Machine-learning estimates, not calculations

We ran estimated HSE on molybdenum substituting for germanium next to arsenic substituting for oxygen in α-quartz GeO2 [P3121, no. 152] (remark: shallow levels aren't counted) and found that its transition level above valence band (+1/0) is 3.8 eV.

We ran surrogate HSE on vanadium at an interstitial site next to tantalum substituting for aluminum in theta-Al2O3 [C2/m, no. 12] (remark: shallow levels aren't counted) and found that its transition level above valence band (+1/0) is 5 eV.

We ran ML-predicted HSE on titanium substituting for indium next to titanium substituting for indium in zinc-blende InP [F-43m, no. 216] (remark: shallow levels aren't counted) and found that its transition level above valence band (+2/+1) is 0.69 eV.

When a hafnium vacancy next to scandium substituting for zirconium in ZrHfO4 [Pc, no. 7] (an ordered alloy) is calculated with ML-estimated HSE (remark: shallow levels aren't counted), the transition level above valence band (-3/-5) is 2.15 eV.

When As on N's site next to Na on Ga's site in wurtzite GaN [P63mc] is calculated with estimated HSE (remark: shallow levels aren't counted), the transition level above valence band (+3/+2) is 0.15 eV.

When zinc substituting for silicon next to calcium substituting for silicon in sinoite (Si2N2O) is calculated with ML-HSE (remark: shallow levels aren't counted), the transition level above valence band (-2/-3) is 3.1 eV.

We ran ML-predicted HSE on gallium substituting for aluminum next to an aluminum-on-lanthanum antisite defect in rhombohedral perovskite AlLaO3 (remark: shallow levels aren't counted) and found that its transition level above valence band (0/-1) is 4.94 eV.

We ran surrogate HSE on Cl on S's site next to Ge on W's site in 2H-WS2 [P63/mmc] (remark: shallow levels aren't counted) and found that its transition level above valence band (0/-1) is 0.11 eV.

When tungsten substituting for gallium next to beryllium substituting for gallium in zinc-blende GaSb [F-43m, no. 216] is calculated with surrogate HSE (remark: shallow levels aren't counted), the transition level above valence band (0/-1) is 0.7 eV.

When nitrogen at an interstitial site next to aluminum substituting for indium in bixbyite In2O3 is calculated with ML-estimated HSE (remark: shallow levels aren't counted), the transition level above valence band (+3/+2) is 0.5 eV.

We ran surrogate HSE on F on As's site next to Si on As's site in cubic BAs [F-43m] (remark: shallow levels aren't counted) and found that its transition level above valence band (-1/-2) is 1.8 eV.

When iron at an interstitial site next to scandium substituting for hafnium in ferroelectric orthorhombic HfO2 is calculated with estimated HSE (remark: shallow levels aren't counted), the transition level above valence band (+1/0) is 2.91 eV.